Properties predicted by machine learning for real and hypothetical materials (not simulated directly).

We ran ML-r2SCAN on strontium arsenide (Ia-3) and found that its ΔE_f is -1.3 eV atom⁻¹.
When Mg3ZnH4N4 (Ibam) is calculated with ML-HSE06, the estimated energy gap is 3.4 eV.
We ran ML-r2SCAN with HSE06's shift on Si28.1La8Ca5.9O26.1N31.9 glass (remark: a learned potential made the glass; this method failed a lab check) and found that its estimated Tauc gap is 4.5 eV.
We ran ML-r2SCAN on La4Sc2Mn3Si6 (P3m1) and found that its bulk modulus B_0 is 74 GPa.
When Cu6AuIn (P-6m2) is calculated with ML-r2SCAN+rVV10, from the Fermi surface, the direction-averaged plasma frequency is 7.1 eV.
We ran ML-r2SCAN on Pr3Pt3Sb4 (I-43d) and found that its ΔE_f is -1.2 eV atom⁻¹.
We ran ML-r2SCAN on Co5S4(AsS4)2 (P-1) and found that its bulk modulus B_0 is 63 GPa.
When the (110) surface of Mn3Po2Te (Pmmn) is calculated with ML-r2SCAN+rVV10, the E_surf is 0.4 J/m2.
We ran ML-r2SCAN on the (21-31) surface of GaB2 (P6/mmm) and found that its E_surf is 0.9 J/m2.
When Ba3ZnTiWO9 (P3m1) is calculated with ML-HSE06, the electronic dielectric constant is 4.4.
When Mg(10-11) deposited on NbPd3(001) is calculated with ML-r2SCAN+rVV10 (remark: this method failed a lab check), the separation work is 3.1 J/m2.
When CeTl2Bi4P2Se6S7 (P-1) is calculated with ML-r2SCAN+rVV10, the estimated energy gap is 0.9 eV.
We ran ML-HSE06 on ZnLaTaW2O8 (Cmc21) and found that its estimated energy gap is 2.2 eV.
We ran ML-r2SCAN on a dilute Hf solute in Te (Fm-3m) and found that its impurity solution energy relative to its pure element is -2.1 eV.
When In0.9375Ga0.0625P0.5Sb0.5/In0.625Ga0.375P0.5Sb0.5 on a (110) InP substrate is calculated with ML-HSE06 + spin-orbit coupling (remark: this method failed a lab check), the band offset CBM(second layer) − CBM(first layer) is 0.1 eV.
When LaAuTe2 (Pbcm) is calculated with ML-r2SCAN, quasi-harmonic to first order, the r2SCAN-calculated average linear thermal expansivity at T = 300 K is 16 ×10⁻⁶ K⁻¹.